Y8Zr4Se15S5 (C2/c) by ML-r²SCAN -> electronic permittivity 7.78
Ga31Ge14Si16Te30Se9 glass (at.%) by an ML model of a learned potential -> density 4.75 g/cm³